Formula  Method  Remark  Result
In0.3125Al0.125Ga0.5625As/Al0.75Ga0.25P0.875Sb0.125 on GaAs0.4375P0.5625(001)  ML-HSE06+SOC  this method failed a lab check  E_v(In0.3125Al0.125Ga0.5625As) - E_v(Al0.75Ga0.25P0.875Sb0.125) 0.67 eV
junction between SiSn (Sn fraction 0.125) and GeSn (Sn fraction 0.0625), coherently strained to (001)-oriented Si0.09375Ge0.90625  ML-HSE06+SOC  this method failed a lab check  E_v(Si0.875Sn0.125) - E_v(Ge0.9375Sn0.0625) -0.58 eV
junction between In0.5Al0.5As0.375Sb0.625 and In0.3125Ga0.6875As0.25Sb0.75, coherently strained to (001)-oriented GaSb  ML-HSE06+SOC  this method failed a lab check  E_v(In0.5Al0.5As0.375Sb0.625) - E_v(In0.3125Ga0.6875As0.25Sb0.75) -0.28 eV
junction between In0.0625Al0.3125Ga0.625N and AlGaN (Al fraction 0.75), coherently strained to (0001)-oriented GaN  ML-HSE06+SOC  this method failed a lab check  E_v(In0.0625Al0.3125Ga0.625N) - E_v(Al0.75Ga0.25N) 0.27 eV
junction between InGaAs (In fraction 0.375) and In0.5625Al0.125Ga0.3125As, coherently strained to (110)-oriented GaP  ML-HSE06+SOC  this method failed a lab check  E_v(In0.375Ga0.625As) - E_v(In0.5625Al0.125Ga0.3125As) 0.03 eV
junction between MgSSe (Se fraction 0.5) and InGaAs (In fraction 0.4375), coherently strained to (110)-oriented GaAs  ML-HSE06+SOC  this method failed a lab check  E_v(MgS0.5Se0.5) - E_v(In0.4375Ga0.5625As) -2.22 eV
junction between HgMgTe (Hg fraction 0.125) and HgCdTe (Hg fraction 0.125), coherently strained to (001)-oriented CdTe  ML-HSE06+SOC  this method failed a lab check  E_v(Hg0.125Mg0.875Te) - E_v(Hg0.125Cd0.875Te) -0.55 eV
In0.875Ga0.125As/In0.5Al0.5As0.875P0.125 on Zn0.25Cd0.75Se(001)  ML-HSE06+SOC  this method failed a lab check  E_v(In0.875Ga0.125As) - E_v(In0.5Al0.5As0.875P0.125) 0.29 eV
junction between GaAs0.1875P0.25Sb0.5625 and InGaAs (In fraction 0.0625), coherently strained to (001)-oriented GaAs  ML-HSE06+SOC  this method failed a lab check  E_v(GaAs0.1875P0.25Sb0.5625) - E_v(In0.0625Ga0.9375As) 0.60 eV
junction between InGaAs (In fraction 0.125) and GaP, coherently strained to (001)-oriented In0.0625Al0.9375As  ML-HSE06+SOC  this method failed a lab check  E_v(In0.125Ga0.875As) - E_v(GaP) 0.26 eV
junction between GaAsSb (Sb fraction 0.5) and In0.875Al0.0625Ga0.0625As, coherently strained to (001)-oriented GaSb  ML-HSE06+SOC  this method failed a lab check  E_v(GaAs0.5Sb0.5) - E_v(In0.875Al0.0625Ga0.0625As) 0.45 eV
junction between Al0.75Ga0.25As0.4375P0.5625 and InGaP (In fraction 0.5), coherently strained to (001)-oriented GaAs  ML-HSE06+SOC  this method failed a lab check  E_v(Al0.75Ga0.25As0.4375P0.5625) - E_v(In0.5Ga0.5P) -0.12 eV
junction between In0.0625Al0.9375As0.4375Sb0.5625 and Al0.5625Ga0.4375As0.4375Sb0.5625, coherently strained to (001)-oriented InP  ML-HSE06+SOC  this method failed a lab check  E_v(In0.0625Al0.9375As0.4375Sb0.5625) - E_v(Al0.5625Ga0.4375As0.4375Sb0.5625) -0.15 eV
junction between MgSeTe (Te fraction 0.0625) and InAlAs (In fraction 0.6875), coherently strained to (001)-oriented InAs  ML-HSE06+SOC  this method failed a lab check  E_v(MgSe0.9375Te0.0625) - E_v(In0.6875Al0.3125As) -1.38 eV
junction between In0.4375Al0.3125Ga0.25P and InAlAs (In fraction 0.25), coherently strained to (001)-oriented GaAs  ML-HSE06+SOC  this method failed a lab check  E_v(In0.4375Al0.3125Ga0.25P) - E_v(In0.25Al0.75As) -0.36 eV
GaSb/In0.3125Ga0.6875P on In0.25Ga0.75As(001)  ML-HSE06+SOC  this method failed a lab check  E_v(GaSb) - E_v(In0.3125Ga0.6875P) 1.26 eV
junction between InGaAs (In fraction 0.25) and Al0.5Ga0.5As0.75P0.25, coherently strained to (001)-oriented GaSb  ML-HSE06+SOC  this method failed a lab check  E_v(In0.25Ga0.75As) - E_v(Al0.5Ga0.5As0.75P0.25) 0.21 eV
In0.625Al0.375P/Hg0.4375Cd0.5Mg0.0625Se on InP(001)  ML-HSE06+SOC  this method failed a lab check  E_v(In0.625Al0.375P) - E_v(Hg0.4375Cd0.5Mg0.0625Se) -0.07 eV
Hg0.25Zn0.75Se0.9375Te0.0625/In0.5Al0.5As on Ge(110)  ML-HSE06+SOC  this method failed a lab check  E_v(Hg0.25Zn0.75Se0.9375Te0.0625) - E_v(In0.5Al0.5As) -0.39 eV
junction between AlSb and AlGaSb (Al fraction 0.4375), coherently strained to (110)-oriented GaAs  ML-HSE06+SOC  this method failed a lab check  E_v(AlSb) - E_v(Al0.4375Ga0.5625Sb) -0.26 eV
In0.1875Ga0.8125As/In0.5Ga0.5P on GaAs(110)  ML-HSE06+SOC  this method failed a lab check  E_v(In0.1875Ga0.8125As) - E_v(In0.5Ga0.5P) 0.57 eV
GaAs0.6875P0.3125/HgSe on InP(001)  ML-HSE06+SOC  this method failed a lab check  E_v(GaAs0.6875P0.3125) - E_v(HgSe) 0.13 eV
junction between In0.375Ga0.625As0.6875Sb0.3125 and In0.75Al0.125Ga0.125As, coherently strained to (110)-oriented GaSb  ML-HSE06+SOC  this method failed a lab check  E_v(In0.375Ga0.625As0.6875Sb0.3125) - E_v(In0.75Al0.125Ga0.125As) 0.35 eV
In0.375Ga0.625As/Zn0.0625Cd0.3125Mg0.625Se on InP(001)  ML-HSE06+SOC  this method failed a lab check  E_v(In0.375Ga0.625As) - E_v(Zn0.0625Cd0.3125Mg0.625Se) 1.40 eV